# Approximate values from a learned model for possibly hypothetical materials

When the (201) surface of VFe4Co3 (Pm-3) is calculated with ML-DFT-r2SCAN, the workfunction is 4.42 eV.

We ran ML-r2SCAN with HSE06 band edges on Cd on Al's site in GaAlN2 (I-42d) (remark: further charges may be stable) and found that its transition level ε(1+/0) measured from the VBM is 0.54 eV.

When ZrSi on AlGaN2(10-10) is calculated with ML-r2SCAN with HSE06 band edges (remark: this method failed a lab check), the n-type Schottky barrier is 1.62 eV.

When an intermetallic FeIr₃(0 0 1) slab (Pmmn) is calculated with an ML model of the study of adsorption in HSE06+D4 (starting from r2SCAN's structures), the E_ads(H) from HSE06+D4 is -0.77 eV.

When C₂CdO₆Zn (R3̄) is calculated with ML-DFT-r2SCAN (remark: without LO-TO splitting), the ω_max(Γ) is 1398 cm⁻¹.

We ran ML-DFT-r2SCAN on Si₂Te₄Ti₂Zr₅ (C2) and found that its unscreened plasma frequency is 1.78 eV.

When tetragonal Fe₂B (101)/monoclinic PbTi₃O₇ (001) is calculated with ML-r2SCAN+rVV10 with HSE06 band edges (remark: this method failed a lab check), the n-type Schottky barrier is 0.85 eV.

We ran ML-r2SCAN with HSE06 band edges on Pm on Ga's site in BaGa2Ge2O8 (P21/c) (in the growth that favours it most) (remark: further charges may be stable) and found that its defect formation enthalpy with the Fermi energy at midgap is 1.50 eV.